Learned estimates of DFT results for known or invented materials (not first-principles results).

Q: What does ML-r2SCAN+rVV10 give for tin zirconium silicon oxide glass (Sn0.62Zr0.26Si0.12O2) (remark: a learned potential made the glass)?
A: The Young's modulus is 120 GPa.

Task: estimate the ML-r2SCAN+rVV10 result for amorphous Al71Ta15Sr14 oxide (remark: a learned potential made the glass).
Answer: Young's modulus 116 GPa